Values estimated by a neural network (not simulated directly).

We ran ML-r2SCAN+U on a ZnCa9O10(110) slab [#2] (from the bulk band edges) and found that its electron affinity is 0.3 eV.
We ran ML-r²SCAN on AgInCr4Se8 [#216] (T = 300 K) and found that its κ_lat (grain size 100 nm) is 2.7 W m-1 K-1.
We ran ML-r²SCAN on Y2PtPdC [#123] and found that its unscreened plasma energy of the conduction electrons is 4.6 eV.
When Fd-3m NdMg2(100) on P-4m2 Si3Ge(210) [diamond structure (310)] is calculated with ML-r2SCAN+rVV10, the interfacial dipole shift is -1.6 eV.